Machine-learning estimates, not calculations

- monoclinic HfO2, Te_O-Be_i complex: surrogate HSE06 binding energy in the neutral charge state 0.72 eV
- wurtzite GaN, interstitial As atoms [+5]: surrogate r2SCAN rate-limiting migration barrier 2.09 eV
- bixbyite In2O3 (Ia-3), Mn interstitial next to the Al-on-In substitution: ML-estimated HSE06 binding energy (positive if they attract) (Al_In(0) + Mn_i(+2) → Al_In–Mn_i(+2)) 0.55 eV
- h-BN (P63/mmc), complex of Li on the B site and interstitial Be: ML-estimated HSE06 complex binding energy, Li_B(-2) + Be_i(+2) → Li_B–Be_i(0) 5.26 eV